# A fitted model's guesses for real and hypothetical materials

1. intermetallic Y2MgAu3 in P-3m1: ML-DFT (r2SCAN) plasma frequency 4.2 eV
2. TaSb3S8 in R-3m: ML-r²SCAN+rVV10 plasma frequency 2.7 eV
3. intermetallic Al3CuNiIr in Imm2: ML-DFT (r2SCAN) plasma frequency 5.1 eV
4. intermetallic La5Rh2In in I4/mcm: ML-DFT (r2SCAN) plasma frequency 2.3 eV
5. ScTa2Pt7Rh17C2 in P-3m1: ML-DFT (r2SCAN) plasma frequency 4.1 eV
6. SrZrTiIr2 in I-4m2: ML-DFT (r2SCAN) plasma frequency 3.1 eV
7. yttrium neptunium oxide YNp2O6 in F-43m: ML-DFT (r2SCAN) plasma frequency 0.9 eV
8. Cu5Pd6Pt5Au8 in C2/c: ML-DFT (r2SCAN) plasma frequency 4.3 eV
9. CaAg2B2C in I4/mmm: ML-DFT (r2SCAN) plasma frequency 4.7 eV
10. La18V5Si6Bi5Te in I4/mcm: ML-DFT (r2SCAN) plasma frequency 1.2 eV
11. lanthanum palladium arsenide La3Pd4As4 in Immm: ML-DFT (r2SCAN) plasma frequency 2.4 eV
12. intermetallic Ti6Co5Ir in Immm: ML-DFT (r2SCAN) plasma frequency 3.5 eV
13. intermetallic WCo2Pt in Ama2: ML-DFT (r2SCAN) plasma frequency 2.1 eV
14. intermetallic SrCaAu4Zn2 in P3m1: ML-DFT (r2SCAN) plasma frequency 5.6 eV
15. La24YCo3Rh5Au6 in P2/m: ML-DFT (r2SCAN) plasma frequency 1.8 eV
16. Mg2Al in P21/m: ML-DFT (r2SCAN) plasma frequency 6.9 eV
17. calcium copper germanide Ca3CuGe3 in C2/m: ML-DFT (r2SCAN) plasma frequency 2.6 eV
18. intermetallic AgPdAl14 in Amm2: ML-DFT (r2SCAN) plasma frequency 7.0 eV
19. yttrium palladium silicide YPd4Si2 in P42/mnm: ML-DFT (r2SCAN) plasma frequency 4.0 eV
20. strontium nickel boride SrNi4B in Imma: ML-DFT (r2SCAN) plasma frequency 3.0 eV
21. intermetallic NbV2ZrMo5 in C2/m: ML-DFT (r2SCAN) plasma frequency 5.4 eV
22. Ti2Mn10Al14Tc3Ni in Imm2: ML-DFT (r2SCAN) plasma frequency 1.8 eV
23. iridium gallium boride Ir4Ga8B in I41/acd: ML-DFT (r2SCAN) plasma frequency 2.4 eV
24. manganese rhodium phosphide Mn2Rh12P7 in P-6: ML-DFT (r2SCAN) plasma frequency 1.8 eV
25. rhodium silver nitride Rh6AgN2 in C2/m: ML-r²SCAN+rVV10 plasma frequency 3.8 eV
26. yttrium palladium gold oxide YPd4Au3O12 in Im-3: ML-DFT (r2SCAN) plasma frequency 2.6 eV
27. intermetallic TaTi4Ni15 in P4/mmm: ML-DFT (r2SCAN) plasma frequency 2.3 eV
28. zirconium rhodium germanide Zr3Rh2Ge4 in C2/m: ML-DFT (r2SCAN) plasma frequency 2.7 eV
29. hafnium zirconium bismuth telluride HfZrBi3Te3 in P1: ML-r²SCAN+rVV10 plasma frequency 3.1 eV
30. Hf2Nb2Pd in I4/mmm: ML-DFT (r2SCAN) plasma frequency 4.9 eV
31. hafnium titanium rhodium antimonide Hf2Ti3RhSb3 in P63/mcm: ML-DFT (r2SCAN) plasma frequency 2.4 eV
32. Sc3CuTe in Cmcm: ML-DFT (r2SCAN) plasma frequency 2.3 eV